Crystal & Functional & Remark & Electron barrier [eV] \\
\hline
ZrRh3 deposited on H-terminated diamond (110) & ML-r2SCAN with HSE06 band edges & this method failed a lab check & 4.63 \\
VGe2 deposited on Si (110) & ML-r2SCAN with HSE06 band edges & this method failed a lab check & 0.51 \\
ScPt on SiGe(110) & ML-r2SCAN with HSE06 band edges & this method failed a lab check & 0.57 \\
ZrBi deposited on GaSb (001) & ML-r2SCAN with HSE06 band edges & this method failed a lab check & 0.28 \\
Au3Cu deposited on AlGaN2 (0001) & ML-r2SCAN with HSE06 band edges & this method failed a lab check & 1.67 \\
In deposited on 4H-SiC (0001) & ML-r2SCAN with HSE06 band edges & this method failed a lab check & 1.26 \\
W on Ge(111) & ML-r2SCAN with HSE06 band edges & this method failed a lab check & 0.61 \\
TaPt2 on Si(111), with segregated Al & ML-r2SCAN with HSE06 band edges & this method failed a lab check & 0.67 \\
Ti3Rh5 on O-terminated diamond(111) & ML-r2SCAN with HSE06 band edges & this method failed a lab check & 3.63 \\
ZrPt3 deposited on ZnO (10-10) & ML-r2SCAN with HSE06 band edges & this method failed a lab check & -0.09 \\
Zr3Ga2 on InAlP2(001) & ML-r2SCAN with HSE06 band edges & this method failed a lab check & 0.97 \\
Mo3Ge deposited on H-terminated diamond (111) & ML-r2SCAN with HSE06 band edges & this method failed a lab check & 4.81 \\
Pt3In on GaN(000-1) & ML-r2SCAN with HSE06 band edges & this method failed a lab check & 1.85 \\
Ti3Pd5 deposited on ZnO (0001) & ML-r2SCAN with HSE06 band edges & this method failed a lab check & -0.73 \\
Lu3Si5 deposited on AlN (000-1) & ML-r2SCAN with HSE06 band edges & this method failed a lab check & 1.79 \\
MoIr3 deposited on SiGe (001) & ML-r2SCAN with HSE06 band edges & this method failed a lab check & 0.74 \\
ScNi2 deposited on In2AsP (001) & ML-r2SCAN with HSE06 band edges & this method failed a lab check & -0.22 \\
Os deposited on AlGaN2 (10-10) & ML-r2SCAN with HSE06 band edges & this method failed a lab check & 2.19 \\
IrTe2 on AlGaAs2(110) & ML-r2SCAN with HSE06 band edges & this method failed a lab check & 1.05 \\
Ca2In deposited on Si (001), with Ag segregation & ML-r2SCAN with HSE06 band edges & this method failed a lab check & 0.31 \\
MoP deposited on Si (110), with Bi segregation & ML-r2SCAN with HSE06 band edges & this method failed a lab check & 0.33 \\
HfAl3 on Si(110) & ML-r2SCAN with HSE06 band edges & this method failed a lab check & 0.40 \\
TiC deposited on H-terminated diamond (111) & ML-r2SCAN with HSE06 band edges & this method failed a lab check & 4.85 \\
RhSn2 on InAlAs2(110) & ML-r2SCAN with HSE06 band edges & this method failed a lab check & 0.62 \\